Estimates, from a fitted model

For each compound: ML-estimated θ_D [K]; ML-estimated thermal conductivity [W/(m K)]; ML-estimated Young's modulus [GPa]; ML-estimated formation energy [eV/at.]
CrNb3O6, 524, 3.10, 229, -2.6
Fe₀.₂₉Ni₀.₇₁, 458, 134, 213, -0.09
Ge₁₁Co₂, 333, 18.4, 124, -0.05
Ce₃Co₂Si₈, 398, 4.91, 169, -0.72
Na0.9Cs0.1Cl, 280, 2.81, 32.4, -2.1
Na₃La₀.₀₃Nd₀.₉₇O₃, 425, 2.53, 95, -2.4
ZrMnCoW₃B₃, 491, 17.1, 391, -0.42
Ca₄Rh₃O₁₀, 456, 3.45, 159, -2.1
SrBe₅Sb₄, 309, 5.7, 76, -0.24
Nd₄InBiS₉, 264, 0.66, 78, -1.7
LiTiGe₂O₆, 531, 4.01, 144, -2.4
CuNi₄Bi₃ (space group R3̄m), 200, 19.6, 87, -0.01
In₀.₅₈Pb₀.₄₂, 117, 13.6, 33.1, -0.01
Pr(Sn₃Ru)₄, 253, 3.37, 118, -0.29
Cr₄As₇, 404, 4.28, 177, -0.24
MgFe₂Se₃, 233, 2.66, 56, -0.70
Sn₀.₄In₀.₆Te, 170, 0.59, 40.9, -0.37
CsLiSi₁.₈₄Ge₀.₁₆O₅, 409, 1.55, 78, -2.9
In₀.₉₈Si₀.₀₂Cu₃, 269, 98, 105, -0.05
CaO₂As₂ (space group I4/mmm), 297, 6.9, 62, -1.8
Sr0.85Ir4As11.75Sb0.25, 308, 3.90, 165, -0.51
NdCoCuTe₃, 197, 1.18, 63, -0.76
Al1.01Co0.4554Pd0.0396Ni0.495 (space group Pm-3m), 519, 40.0, 211, -0.61
MgSrGa, 256, 15.1, 49.3, -0.33